Estimated by a model fitted to DFT

compound  space group  case  theory  binding energy of the complex for Fermi energy at mid-gap (energy released on pairing) [eV]
HfO2  Pca21, no. 29  (Cu_Hf + Br_O) complex  ML-estimated hybrid DFT (HSE06)  2.04